orthorhombic FeCo2Pd3 (Cmmm) by ML-r2SCAN (remark: probably metallic, and in good metals electrons carry most of the heat) -> minimum lattice thermal conductivity κ_min 1.03 W/(m K)
Y2Ag2Ge (C2/c) by ML-r2SCAN (remark: probably metallic, and in good metals electrons carry most of the heat) -> minimum lattice thermal conductivity κ_min 0.556 W/(m K)
rhombohedral Co8Zn (R-3m) by ML-r2SCAN (remark: probably metallic, and in good metals electrons carry most of the heat) -> minimum lattice thermal conductivity κ_min 1.34 W/(m K)
trigonal CaRhIrP2 (P-3m1) by ML-r2SCAN (remark: probably metallic, and in good metals electrons carry most of the heat) -> minimum lattice thermal conductivity κ_min 0.90 W/(m K)
monoclinic Ca5YS6 (C2/m) by ML-r²SCAN+rVV10 (remark: probably metallic, and in good metals electrons carry most of the heat) -> minimum lattice thermal conductivity κ_min 1.01 W/(m K)
monoclinic ZnP2O6 (C2/c) by ML-r²SCAN+U -> minimum lattice thermal conductivity κ_min 1.51 W/(m K)
orthorhombic Y4TeC3 (Pmm2) by ML-r2SCAN (remark: probably metallic, and in good metals electrons carry most of the heat) -> minimum lattice thermal conductivity κ_min 0.89 W/(m K)
rhombohedral Au4Cu2Ir (R-3m) by ML-r2SCAN (remark: probably metallic, and in good metals electrons carry most of the heat) -> minimum lattice thermal conductivity κ_min 0.591 W/(m K)
orthorhombic Y4Te5 (C222_1) by ML-r²SCAN+rVV10 (remark: probably metallic, and in good metals electrons carry most of the heat) -> minimum lattice thermal conductivity κ_min 0.466 W/(m K)
Cd6TiGe2 (P-62m) by ML-r2SCAN (remark: probably metallic, and in good metals electrons carry most of the heat) -> minimum lattice thermal conductivity κ_min 0.514 W/(m K)
orthorhombic CaY3Pt2 (Pmc2_1) by ML-r2SCAN (remark: probably metallic, and in good metals electrons carry most of the heat) -> minimum lattice thermal conductivity κ_min 0.429 W/(m K)
hexagonal Zr6CuGa2 (P-62m) by ML-r2SCAN (remark: probably metallic, and in good metals electrons carry most of the heat) -> minimum lattice thermal conductivity κ_min 0.815 W/(m K)